Estimates from a network trained on simulations for possibly hypothetical materials (not first-principles results):

We ran ML-DFT-r2SCAN on the interface between Ru2Si and 4H-SiC(0001) and found that its interface energy E_int is 1.47 J m-2. When the interface between InP3 and AlN(000-1) is calculated with ML-DFT-r2SCAN, the interface energy E_int is 1.96 J m-2. We ran ML-DFT-r2SCAN on the interface between In and BP(110) and found that its interface energy E_int is 1.34 J m-2. When the interface between PtSn2 and AlGaAs2(001) is calculated with ML-DFT-r2SCAN, the interface energy E_int is 0.82 J m-2. When the interface between PtCoO2 and CdTe(001) is calculated with ML-DFT-r2SCAN, the interface energy E_int is -1.32 J m-2. We ran ML-DFT-r2SCAN on LaIr2 on Ga2AsSb(001) and found that its interface energy E_int is 0.12 J m-2. We ran ML-DFT-r2SCAN on the interface between WGe2 and Si(110), with interfacial Cl and found that its interface energy E_int is 0.81 J m-2. We ran ML-DFT-r2SCAN on the interface between CuS2 and CdZnTe2(110) and found that its interface energy E_int is 0.12 J m-2. We ran ML-DFT-r2SCAN on the interface between LaZn5 and AlGaSb2(001) and found that its interface energy E_int is 0.15 J m-2. When the interface between Ti5Sn3 and Cd2SeTe(001) is calculated with ML-DFT-r2SCAN, the interface energy E_int is -0.06 J m-2. When the interface between ScGa2 and InGaP2(001) is calculated with ML-DFT-r2SCAN, the interface energy E_int is 0.12 J m-2. We ran ML-DFT-r2SCAN on the interface between ScRh3 and α-Ga2O3(0001) and found that its interface energy E_int is -0.79 J m-2. We ran ML-DFT-r2SCAN on the interface between Mo3Ga and ZnO(10-10) and found that its interface energy E_int is 1.71 J m-2. We ran ML-DFT-r2SCAN on the interface between Y2In and CdZnTe2(110) and found that its interface energy E_int is -1.09 J m-2. We ran ML-DFT-r2SCAN on the interface between FeSn and GaSb(001) and found that its interface energy E_int is 1.30 J m-2. When the interface between MoIr3 and GaN(0001) is calculated with ML-DFT-r2SCAN, the interface energy E_int is 1.73 J m-2. We ran ML-DFT-r2SCAN on the interface between Mo2C and F-terminated diamond(110) and found that its interface energy E_int is -1.90 J m-2. When Ir2Si on Cd2SeTe(001) is calculated with ML-DFT-r2SCAN, the interface energy E_int is 1.19 J m-2. When ZrOs on Ge(001) is calculated with ML-DFT-r2SCAN, the interface energy E_int is 0.74 J m-2. When the interface between ScCu and Si(001), with interfacial Hf is calculated with ML-DFT-r2SCAN, the interface energy E_int is -0.49 J m-2. We ran ML-DFT-r2SCAN on the interface between PdSb2 and diamond(001) and found that its interface energy E_int is 4.61 J m-2. We ran ML-DFT-r2SCAN on NbRh3 on Ge(001) and found that its interface energy E_int is 0.38 J m-2. We ran ML-DFT-r2SCAN on the interface between MoN and AlGaN2(10-10) and found that its interface energy E_int is -1.99 J m-2. When the interface between Ni4B3 and ZnSe(001) is calculated with ML-DFT-r2SCAN, the interface energy E_int is 1.59 J m-2.